According to ML-PBE0, IrZr15O32 (P1) has a predicted band gap of 3.03 eV.

At the ML-r²SCAN level, Sr2MnO3 (Pmn21) (at 300 K) shows an isotopically pure lattice thermal conductivity of 4.0 W/(m K).

At the ML-r2SCAN+rVV10 level, Cu$_2$PoI$_6$ (I4/m) shows an energy of formation of -0.18 eV per atom.

According to an ML model of the study of a defect (r2SCAN+rVV10, against HSE06's band edges, with one trapped carrier's self-interaction removed), a strontium-for-barium substitution in TiHfPt$_2$Ba$_4$O$_{12}$ (P$\bar{3}$m1) (remark: further charges may be stable) has a defect's formation energy in mid-gap, under the growth that favours it of 0.16 eV.

At the ML-r²SCAN level, amorphous Si51Al33La16 oxide (remark: a learned potential made the glass) shows a formation energy of -3.12 eV/atom.

At the ML-r2SCAN+rVV10 with HSE06 band edges level, C2/c Ta2O5(111) on P41212 TeO2(110) shows a valence offset (film less substrate) of -0.96 eV.

According to ML-r2SCAN with HSE06 band edges, the TiPdGe/Si (111) contact (remark: this method failed a lab check) has an electron barrier of 0.43 eV.

According to ML-r2SCAN+rVV10, amorphous tungsten-hydrogen (89 at.% W and 11 at.% H, 2.312 g/cc) (remark: a learned potential made the glass) has a formation energy of 0.54 eV/atom.